Surrogate-model predictions

Q: What does ML-r2SCAN+rVV10 give for MoO₂(001) (P4₂/mnm) deposited on TaTe₂(201̄) (C2/m)?
A: The work of separation is 0.67 J/m².